Estimates, from a fitted model

For each compound: ML-estimated volume per atom [Å³/atom]; ML-estimated Debye temperature [K]; ML-estimated heat conductivity [W m⁻¹ K⁻¹]
Ga2Sr3Br2O5: 17.71, 323, 2.22
Nb3Ni2: 15.08, 373, 14.0
CsPdCO3F: 16.98, 220, 1.71
InW: 19.12, 288, 20.8
AsAu: 20.8, 161, 11.1
PbTiSm2O6: 13.96, 352, 1.35
SnSc2Se4Cl2O12: 16.29, 280, 1.85
FeAlF6: 11.85, 487, 5.6